ML estimates for possibly hypothetical materials.

Rh alloyed with P (T = 500 K) by ML-r²SCAN → free energy of solute segregation to grain boundaries -1.50 eV
Ag alloyed with Tl (T = 700 K) by ML-r²SCAN → free energy of solute segregation to grain boundaries -0.24 eV
Mn in Cu at 450 K by ML-r²SCAN → free energy of solute segregation to grain boundaries -0.24 eV
Tl in Al at 750 K by ML-r²SCAN → free energy of solute segregation to grain boundaries -0.74 eV